Predictions of a model fitted to DFT for known or invented materials (not simulated directly):

| compound | space group | theory | result |
|---|---|---|---|
| Ag5H2F12 | #12 | ML-r2SCAN | Poisson's ratio ν 0.37 |
| NaMg | #5 | ML-r2SCAN | interband ε_2 at 1.5 eV 9 |